Predictions of a model fitted to DFT (not calculations):

[ML-r2SCAN+rVV10] Ba2Ta2Cu2Se7O [P2_12_12_1]: effective mass of a hole (m*_h) = 2.11 m0
[ML-r2SCAN+rVV10] (100)-oriented CaHg2ZnTe4 surface [I-4]: surface energy σ = 0.32 J/m2
[ML-DFT (r2SCAN)] Th5Pd4 [P6_3/mcm]: plasma frequency ω_p = 2.79 eV
[ML-r2SCAN+rVV10] Ar(100) (Fm-3m)/Hf(10-11) (P6_3/mmc) interface (remark: this method failed a lab check): W_sep = 0.29 J/m2
[ML-DD-RSH-CAM] RhF3 [R-3c], substitutional Cl on the F site (remark: further charges may be stable): transition level ε(1+/0) measured from the VBM = 0.67 eV
[ML-DFT (r2SCAN)] CsCuBiTeO6 [P4_2/mmc]: shear modulus G = 60 GPa
[ML-r2SCAN+rVV10] In4Si3SnTe12 [P-42m]: heat of formation = -0.22 eV atom⁻¹
[ML-DFT (r2SCAN)] ZnTaAg4 [P4/mmm]: plasma frequency ω_p = 5.99 eV